BaSnO3/BiYO3 on PrScO3(001) by an ML model of a dielectric-dependent hybrid + spin-orbit coupling (remark: this method failed a lab check) => CBO (second layer relative to the first layer) 1.9 eV
O7 Ti2 Tm2 (No. 12), neutral O monovacancy (V_O), O-rich regime by ML-r2SCAN meta-GGA => E_form 6.3 eV
Ag1 Ir1 Mg2 (110) (No. 123) by ML-r2SCAN meta-GGA => workfunction 4.1 eV
Ag2 Co3 Ta1 (0001) (No. 164) by an ML model of the study of adsorption in HSE06 (starting from r2SCAN's structures) => Ead of S using HSE06 -0.1 eV
Ca4LaAsSe4 (I4/m) by ML-r2SCAN+rVV10 => CBM effective mass 0.4 m₀
bilayer V2AgS4 by ML-r2SCAN+rVV10 (remark: this method failed a lab check) => work of separation 0.44 J/m^2
Li1 Na1 Te1 (001) (No. 129) by ML-r2SCAN+rVV10 => E_vac − E_VBM 4.0 eV
Bi2 Ca1 H2 Sr1 Zn2 (11-20) (No. 156) by ML-r2SCAN meta-GGA => E_vac − E_VBM 4.1 eV